compound  symmetry  case  functional  remark  result
a-ZrO2/crystalline RhTlC2 interface, with 7 interfacial O atoms per nm²  -  -  ML-r2SCAN  a learned potential made the glass; this method failed a lab check  effective work function 4.66 eV
MgCaF4 (magnesium calcium fluoride)  C2/c  Ca–Mg antisite pair, charge: 0  ML-r2SCAN+U  -  defect formation energy E_form of a closely spaced antisite pair 0.99 eV
BP3O6  P21  -  ML-HSE06  -  E_f -1.83 eV per atom
a-(Sn0.6Hf0.23Si0.17)O2  -  -  ML-r2SCAN+rVV10  a learned potential made the glass  density 6.47 g/cm³
Ta3AlC2 (0001) (P63/mmc) grown on TiB (101) (Pnma)  -  -  ML-r2SCAN+rVV10  this method failed a lab check  work of separation per unit area 4.90 J/m2
HfC/Si (110) Schottky junction, with P segregated at the interface  -  -  ML-r2SCAN with HSE06 band edges  this method failed a lab check  n-type Schottky barrier 0.32 eV
K2SbBr5  I4mm  neutral bromine vacancy, Br-rich chemical potentials  ML-r2SCAN+rVV10  -  E_f 1.88 eV
Mg (0001)/TiSi (001) (FeB type)  -  -  ML-r2SCAN+rVV10  this method failed a lab check  interface separation energy 1.70 J/m2
Ba4SiGeSe4O4  C2/m  (310) surface  ML-r2SCAN  -  surface energy 0.47 J/m2
Au3Cu/diamond (111) Schottky junction  -  -  ML-r2SCAN  -  interface energy per unit area 4.02 J/m2
K3Ba5C11N13  Pna21  -  ML-HSE06  -  estimated E_g 4.58 eV
Ga2(CN2)3  R-3c  (01-15) surface, from the bulk band edges  ML-r2SCAN  -  ionization energy 7.29 eV
BaLaNbO5 (barium lanthanum niobium oxide)  P4/nmm  -  ML-r2SCAN  -  ion-clamped dielectric constant 4.01
amorphous gallium-silicon-antimony-selenium (6 at.% Ga, 17 at.% Si, 21 at.% Sb and 56 at.% Se)  -  -  an ML model of a learned potential  -  density 4.23 g/cm³
Cu alloyed with Au (T = 400 K)  -  -  ML-r2SCAN  -  Gibbs energy of GB segregation -0.34 eV
KNb3O8 (potassium niobium oxide)  Cmcm  chlorine replacing oxygen  ML-r2SCAN with HSE06 band edges  further charges may be stable  (+/0) level relative to the valence band maximum 3.66 eV